Cd(0001) on ZrO2(100) (polar orthorhombic hafnia structure) / ML-r2SCAN+rVV10 with HSE06 band edges / Schottky barrier height for electrons 0.99 eV
CdMgS (Cd content 18.75%)–ZnS0.6875Se0.0625Te0.25 heterointerface, pseudomorphic on InP(001) / ML-HSE06 with spin–orbit coupling (remark: this method failed a lab check) / valence band step from ZnS0.6875Se0.0625Te0.25 to Cd0.1875Mg0.8125S -1.55 eV
TiFe3 (Pm-3m), Fe and Ti on each other's sites, charge: 0 / ML-r2SCAN / ΔE for site exchange of a nearby atom pair 0.47 eV
YC2 on SiGe(110) / ML-r2SCAN / interfacial energy per unit area (γ_int) 0.11 J/m²
glassy SrAlTe (atomic ratio Sr:Al:Te = 25:20:55) / ML-r2SCAN (remark: a learned potential made the glass) / mass density 4.64 g/cm^3
CdIn deposited on a-ZrO2 / ML-r2SCAN (remark: a learned potential made the glass; this method failed a lab check) / WF_eff 3.91 eV
Rh2TiSi (P4/mmm) / ML-r2SCAN / formation energy -0.89 eV atom⁻¹
As2 Ba1 Mg6 Si2(112) surface (I4/mmm) / ML-r2SCAN / ionization potential (IP) 3.32 eV
Ag2GeO3 (P212121), interstitial H / ML-r2SCAN with HSE06 band edges (remark: further charges may be stable) / (1+/0) donor level above the valence band 1.25 eV
O8 Rh3(10-11) surface (R-3) / ML-RPBE / RPBE adsorption energy of OH 1.11 eV
Ag2 Mn1 O6 P2 (C2/c) / ML-r2SCAN+rVV10 / bulk modulus B 92 GPa
Cd1 H4 Mg1 Os1 (C2/m), temperature: 300 K / ML-r2SCAN / lattice thermal conductivity without isotope scattering 3.22 W/(m·K)
Cu5 Ge2 La3 S11 (P-3) / ML-r2SCAN and r2SCAN+rVV10 / static dielectric constant ε_0 14.6
NaCl·H2O(111) surface (Pmma) / ML-r2SCAN / surface formation energy 0.24 J/m²
bilayer CuC6N6H4O2 / ML-r2SCAN+rVV10 (remark: this method failed a lab check) / interlayer separation energy 0.263 J/m²
glassy B24.5Si8.7Ba6.3O60.5 / ML-r2SCAN+rVV10 (remark: a learned potential made the glass) / mass density 2.88 g/cm^3
Ca8GaSi15 (P1) / ML-r2SCAN / formation energy -0.37 eV atom⁻¹
Ga1 Se2 (Pnnm), temperature: 300 / ML-r2SCAN / isotope-pure κ_ph at room temperature, averaged over directions (BTE, r2SCAN) 2.24 W/(m·K)
ordered Mg0.5Zn0.5SnAsP (C2), temperature: 300 / ML-r2SCAN / isotope-pure κ_ph at room temperature, averaged over directions (BTE, r2SCAN) 15.8 W/(m·K)
ordered AgIn0.5Ga0.5Se2(101) surface (I-4) / ML-r2SCAN+rVV10 / surface formation energy 0.48 J/m²
Zr2N2S(0001) (P6_3/mmc) grown on BaTe(100) (Fm-3m) / ML-r2SCAN+rVV10 with HSE06 band edges / valence band step from BaTe to Zr2N2S -0.47 eV
glassy Sn24.4B7.9Sr3.6O64.2 / ML-r2SCAN (remark: a learned potential made the glass) / low-frequency dielectric constant 12.6
ordered K0.5Na0.5SiPtRh (Cmmm) / ML-r2SCAN / bulk resistivity at room temperature 16.0 μΩ·cm
Rh1 Si3 Tb2 (P6_3/mmc) / ML-r2SCAN (remark: 4f levels left out) / estimated band gap E_g 0.00 eV
hafnium oxysulfide (P2_13) / ML-r2SCAN / m_h* 1.15 m_e
Cs1 H6 In1 Ru1 (P312), In vacancy defect, under the most favorable growth conditions for the defect / ML-r2SCAN with HSE06 band edges (remark: further charges may be stable) / midgap formation energy 3.14 eV
Fm-3m SrF2(111) on F-43m ZnTe(111)B, fit 2 / ML-r2SCAN+rVV10 with HSE06 band edges / valence band step from ZnTe to SrF2 -4.86 eV
C3 Fe2 P1 Ti6 Zr4 (P4mm) / ML-r2SCAN / shear modulus G 89 GPa
Sr4P2O (I4mm) / ML-r2SCAN and r2SCAN+rVV10 / optical dielectric constant 6.28
R-3m Ba3V2O8(01-12) on P63/mmc WSe2(0001) / ML-r2SCAN+rVV10 with HSE06 band edges / valence band step from WSe2 to Ba3V2O8 -2.01 eV
F10 Ge1 Hf1 In2 (P2_1/c) / ML-r2SCAN / conduction-band effective mass 1.14 m_e
V3Pd deposited on Cd2SeTe(001) / ML-r2SCAN with HSE06 band edges (remark: this method failed a lab check) / Schottky barrier height for electrons 0.05 eV